Within ML-r²SCAN, the selenium–germanium anti-site defect pair in Sc5Ge2Sb3Te4Se2 (#15) (charge: 0) is found to have a total energy change on exchanging the positions of two nearby atoms of 1.57 eV.